{"formula": "Sr2In3Ba", "sg": "I-4m2", "xc": "ML-r²SCAN", "average elastic wave velocity vm [km s⁻¹]": 2.07}